crystal  space group  case  theory  remark  result
amorphous Pb38Zr35Ge27 oxide  -  -  ML-r²SCAN+rVV10  a learned potential made the glass  ΔE_f -2.40 eV atom⁻¹
Sr6TeO5  C2/m  -  ML-HSE06 hybrid DFT  -  E_form -2.53 eV atom⁻¹
PdAu2Bi4  C2/m  (100) surface  ML-r2SCAN meta-GGA  -  surface energy γ 0.49 J m-2
F6 Ni1 Sn2(110) surface  C2/c  from the bulk band edges  ML-HSE06 hybrid DFT  -  ionisation energy 6.79 eV
monolayer GeS on Cu(110)  -  -  ML-r²SCAN+rVV10 with HSE06 band edges  this method failed a lab check  n-type barrier height 0.91 eV
amorphous Te6Si4Ge3S87  -  -  ML-r²SCAN+D3  a learned potential made the glass  estimated band gap excluding tail states 2.18 eV
PdF4(110) grown on rhombohedral InSe(0001)  -  -  ML-r²SCAN+rVV10 with HSE06 band edges  -  hole barrier from PdF4 into InSe -1.92 eV
C2H5Cl3O(100) surface  Pca21  -  ML-r²SCAN+rVV10  -  ionisation energy 7.02 eV
Br3 I1 Rb1  P21  -  ML-HSE06 hybrid DFT  -  estimated bandgap energy 2.43 eV
Ca3 Ga4 O9  Cmm2  interstitial Al atom  an ML model of the study of a defect (r²SCAN, against HSE06's band edges)  further charges may be stable  ΔE_f of the defect at midgap under optimal growth conditions for its formation -0.30 eV
Pr2BPO7  P21/c  -  ML-r²SCAN+rVV10  -  electron effective mass m* 3.0 m₀
amorphous SiO2/HfO2 stack with an oxide layer whose cations are 75% niobium and 25% lanthanum  -  -  ML-r2SCAN meta-GGA  a learned potential made the glass; this method failed a lab check; the HfO2 is largely crystalline  Vth change -0.280 V
amorphous Si85Y9Ca6 oxynitride with 34% N  -  -  ML-r²SCAN+rVV10  a learned potential made the glass  volumetric mass density 2.90 g/cm^3
Ga3 La3 Ru1  C2/m  -  ML-r2SCAN meta-GGA  -  plasma frequency ω_p 2.12 eV
amorphous As6Sb12Se82  -  -  ML-HSE06 hybrid DFT  a learned potential made the glass  estimated band gap excluding tail states 1.78 eV
NaF(100) on top of SiO2(10-11) (P3121)  -  -  ML-r²SCAN+rVV10  this method failed a lab check  work of separation (WoS) 1.16 J m-2